At the ML-r²SCAN level, Fe and Mn on each other's sites in MnFeSi (Pnma) (charge: 0) shows a close anti-site pair energy of 0.66 eV.

According to ML-LDA, a neutral Pd vacancy defect in RhPd2Cu9 (P4/mmm, no. 123) (Pd-rich growth conditions) has a formation energy of 1.69 eV.

At the ML-r²SCAN level, K2BiMoO4(PO4) (Ibca, no. 73) shows an effective mass of electrons of 3.3 m_e.

At the ML-r2SCAN+D3 level, amorphous As39Ge20Si5Te29S7 (remark: a learned potential made the glass) shows an E_form of 0.05 eV per atom.

According to ML-r²SCAN, Zr in the Co matrix (T = 900 K) has a free energy of grain boundary segregation of -0.97 eV.

According to ML-DD-RSH-CAM, an O vacancy defect in GaAlO3 (Pna2_1, no. 33) (remark: further charges may be stable) has a (+1/0) donor level above the valence band of 5.62 eV.

According to ML-r2SCAN+rVV10, ordered In0.5Ga0.5Te (Pnma, no. 62) has a K_0 of 23.6 GPa.

According to ML-r2SCAN with HSE06 band edges, RhO2 on Si(001), with segregated Ca (remark: this method failed a lab check) has an E_c − E_F at the interface of 0.53 eV.

At the ML-HSE level, C14H8Cl2O2 (P2/c) shows an estimated electronic band gap of 3.19 eV.

At the ML-r²SCAN level, a neutral La vacancy defect in LaNiSb (P6_3mc, no. 186) (La-rich growth conditions) shows a formation energy of 3.59 eV.

At the ML-r²SCAN level, SiO2-B2O3-Al2O3 glass (molar ratio 75:18.1:6.9) (remark: a learned potential made the glass) shows a low-frequency dielectric constant of 3.88.

According to ML-r2SCAN+rVV10, WO3-Al2O3 glass (molar ratio 76.5:23.5) (remark: a learned potential made the glass) has a density of 4.87 g/cc.